Rough figures, taken from calculations and perturbed at random

crystal & symmetry & system & theory & remark & result \\
\hline
beta-Si3N4 & P63/m & Hf on Si's site next to P on Si's site & approximate HSE06 & - & (1-/3-) thermodynamic transition level above the valence band edge 4.01 eV \\
ordered Hf$_{0.5}$Zr$_{0.5}$O$_{2}$ & Pc, monoclinic & Mg$_\text{Hf}$-Al$_\text{Hf}$ associate, ordered alloy phase & approximate HSE06 & the host may rearrange around Al_Hf–Mg_Hf(+1); a lower state of Al_Hf–Mg_Hf(+1) may be missing; the host may rearrange around Al_Hf–Mg_Hf(0) & (1+/0) thermodynamic transition level above the valence band edge 0.65 eV \\
4H-SiC & - & N$_\text{i}$-C$_\text{Si}$ associate & approximate HSE06 & C_Si–N_i(0) can rearrange into a lower defect; C_Si–N_i(-1) can rearrange into a lower defect; C_Si–N_i can rearrange into a lower defect & (0/1-) thermodynamic transition level above the valence band edge 2.15 eV \\
monoclinic HfO$_{2}$ & - & Lu$_\text{Hf}$ center & approximate HSE06 & - & (0/1-) thermodynamic transition level above the valence band edge 0.04 eV \\
hexagonal GaN & - & V$_\text{Ga}$-B$_\text{Ga}$ associate & approximate HSE06 & B_Ga–v_Ga(+2) can rearrange into a lower defect; the host may rearrange around B_Ga–v_Ga(+2); B_Ga–v_Ga can rearrange into a lower defect & (2+/1+) thermodynamic transition level above the valence band edge 0.33 eV \\
cubic Y$_{2}$O$_{3}$ & Ia-3, cubic & O$_\text{i}$-Zr$_\text{Y}$ associate & approximate HSE06 & - & (2+/1+) thermodynamic transition level above the valence band edge 0.34 eV \\
diamond cubic Si & Fd-3m, cubic & Fe$_\text{i}$-B$_\text{Si}$ associate & approximate HSE06 & - & (1+/0) thermodynamic transition level above the valence band edge 0.4 eV \\
h-BN & P63/mmc & N on B's site & approximate HSE06 & N_B(+2) may not be converged & (2+/1+) thermodynamic transition level above the valence band edge 0.37 eV \\
monoclinic Ga$_{2}$O$_{3}$ & - & S$_\text{O}$-Mg$_\text{Ga}$ associate & approximate HSE06 & Mg_Ga–S_O(+5) has rearranged away from the named sites; Mg_Ga–S_O(+5) may not be converged & (5+/3+) thermodynamic transition level above the valence band edge 1.3 eV \\
alpha-Al2O3 & R-3c & F on O's site next to Hf on Al's site & approximate HSE06 & - & (0/1-) thermodynamic transition level above the valence band edge 6.83 eV \\
cubic Sc$_{2}$O$_{3}$ & - & Si$_\text{Sc}$-Si$_\text{Sc}$ associate & approximate HSE06 & the host may rearrange around Si_Sc–Si_Sc(+4) & (4+/3+) thermodynamic transition level above the valence band edge 0.27 eV \\